hexagonal MoS₂(0001) on a trigonal GaAsO₄(0001) substrate / ML-r2SCAN+rVV10 with HSE06 band edges / VBM of MoS₂ relative to GaAsO₄: 2.94 eV
Pbcn CaNb2O6(100) on Fd-3m Si(100), fit 2 / ML-r2SCAN+rVV10 with HSE06 band edges / VBM of CaNb₂O₆ relative to Si: -3.10 eV
P42/mnm MgF2(101) on Pnma CsPbBr3(010) / ML-r2SCAN+rVV10 with HSE06 band edges / VBM of MgF₂ relative to CsPbBr₃: -4.70 eV
P212121 Ag2SiO3(001) on Fd-3m Si(111), fit 2 / ML-r2SCAN+rVV10 with HSE06 band edges / VBM of Ag₂SiO₃ relative to Si: -1.03 eV